Estimates, from a fitted model

# ML-estimated mean atomic volume [Å³]; ML-estimated highest zone-center phonon frequency [cm⁻¹]; ML-estimated Debye temperature [K]; ML-estimated bulk modulus [GPa]; ML-estimated shear modulus [GPa]
Ni3Ti5 = 14.6 313 371 152 52
SnAs1.9N0.1 = 23 381 224 45.1 24.9
Cr4LuO4Se5 = 16.2 571 272 75 35.6
H6C12S2O2F2 = 11.7 3271 254 11.5 5.7
Eu3O12Ru5 (Ia-3d) = 12.1 687 410 175 66
NdCrP3 = 17.4 438 402 113 62
As4F6O6Zn3 (I-43m) = 13.7 784 325 58 25.7
Ge2TlY2 = 23 224 239 71 33.3
Eu2IrNaO6 = 12.7 663 349 123 49.7
BiNi2O6V = 12.1 862 380 96 46.0
BrC2FeH4O6Sr = 12.3 2867 327 41.5 19.0
GaO9Ta3 = 11.4 918 450 203 87
Co9Pr16Si16 = 21 358 317 82 46.6
PbPt2Tb2 = 22 168 195 106 38.3
Br2Cs10F2H4S = 35 722 126 12.9 6.9
NiH4C2O6 = 9.7 3206 431 33.3 22.2